Estimated by a model fitted to DFT

- NaCl(100)/RbNdSe2(10-11) stack: ML-r2SCAN+rVV10 work of separation per unit area 0.2 J m⁻²
- Fe3Si(110)/HfMo2(110) stack: ML-r2SCAN+rVV10 work of separation per unit area 4.35 J m⁻²
- Ru(0001) on CaMoO4(112) (scheelite structure): ML-r2SCAN+rVV10 (remark: this method failed a lab check: a work of adhesion's change between two substrates) interface separation energy 1.03 J m⁻²
- NbAs(001)/zinc-blende BN(100) stack: ML-r2SCAN+rVV10 (remark: this method failed a lab check: work of separation) work of separation per unit area 4 J m⁻²
- C2/m Nb2Se(100) on P63/m Nb3S4(10-10): ML-r2SCAN+rVV10 work of separation per unit area 2.17 J m⁻²
- Ta2GaC(0001)/Nb5B6(010) stack: ML-r2SCAN+rVV10 work of separation per unit area 4.87 J m⁻²
- MgWO4(010)/CsPbF3(110) stack: ML-r2SCAN+rVV10 work of separation per unit area 0.74 J m⁻²
- Sr(111)/rock salt-structured NaCl(110): ML-r2SCAN+rVV10 (remark: this method failed a lab check: a work of adhesion's change between two substrates) interface separation energy 0.45 J m⁻²
- P63/mmc Nb2GaC(0001) on P42/n Zr3Si(110): ML-r2SCAN+rVV10 work of separation per unit area 4.22 J m⁻²
- PdHg(101)/BaNbO3(100) stack: ML-r2SCAN+rVV10 work of separation per unit area 1.43 J m⁻²
- NiAl(110)/Zr-terminated orthorhombic perovskite-structured SrZrO3(101): ML-r2SCAN+rVV10 (remark: this method failed a lab check: a work of adhesion's change between two substrates) interface separation energy 1.39 J m⁻²
- Sb(0001)/WN(0001) stack: ML-r2SCAN+rVV10 work of separation per unit area 1.86 J m⁻²
- P-4m2 HgCdTe2(001) [zincblende (100)] on Fm-3m NaF(100): ML-r2SCAN+rVV10 work of separation per unit area 0.26 J m⁻²
- Sn(100)/B6O(01-12) stack: ML-r2SCAN+rVV10 (remark: this method failed a lab check: work of separation) work of separation per unit area 1.99 J m⁻²
- MgCl2(0001)/InAs(100) stack: ML-r2SCAN+rVV10 work of separation per unit area 0.19 J m⁻²
- P-3m1 Sb2Te(0001) on P4/mmm FePt(001): ML-r2SCAN+rVV10 work of separation per unit area 2.24 J m⁻²
- PdCoO2(01-12)/Lu(10-11) stack: ML-r2SCAN+rVV10 work of separation per unit area 4.38 J m⁻²
- VH2(111)/TaN(10-11) [P-62m] stack: ML-r2SCAN+rVV10 work of separation per unit area 2.66 J m⁻²
- InSb(110)/Na3Sb(0001) stack: ML-r2SCAN+rVV10 work of separation per unit area 0.49 J m⁻²
- Imm2 Cu2GeTe3(010) on P31c Ge3N4(10-10): ML-r2SCAN+rVV10 (remark: this method failed a lab check: work of separation) work of separation per unit area 1.11 J m⁻²
- TaN(11-20) [P-6m2]/V3Sn(100) stack: ML-r2SCAN+rVV10 work of separation per unit area 4.67 J m⁻²
- CuS2(100)/ZrRh3(110) stack: ML-r2SCAN+rVV10 work of separation per unit area 3.14 J m⁻²
- Pd4S(100)/CdZnTe2(100) [zincblende (110)] stack: ML-r2SCAN+rVV10 (remark: this method failed a lab check: work of separation) work of separation per unit area 1.63 J m⁻²
- TiSe2(0001)/Cu3Sn(100) stack: ML-r2SCAN+rVV10 work of separation per unit area 0.7 J m⁻²
- PaIr3(111)/Ag2SO4(001) stack: ML-r2SCAN+rVV10 (remark: this method failed a lab check: work of separation) work of separation per unit area 2.24 J m⁻²
- KNdTe2(10-14)/LaTaO4(100) stack: ML-r2SCAN+rVV10 work of separation per unit area 0.68 J m⁻²
- P21/c MoO2(010) on P-3m1 BaMg2Sb2(0001): ML-r2SCAN+rVV10 (remark: this method failed a lab check: work of separation) work of separation per unit area 1.02 J m⁻²
- NiSb(10-10)/CoSn(20-21) stack: ML-r2SCAN+rVV10 work of separation per unit area 1.56 J m⁻²
- MgAl2C2(0001)/KErTe2(10-11) stack: ML-r2SCAN+rVV10 work of separation per unit area 0.4 J m⁻²
- Hf(0001)/TaRu(101) stack: ML-r2SCAN+rVV10 work of separation per unit area 4.44 J m⁻²
- Pm-3m VTc(110) on I41/amd Sn(110): ML-r2SCAN+rVV10 work of separation per unit area 3.13 J m⁻²
- Zn(0001)/trigonal boria-structured B2O3(01−11): ML-r2SCAN+rVV10 (remark: this method failed a lab check: a work of adhesion's change between two substrates) interface separation energy 0.25 J m⁻²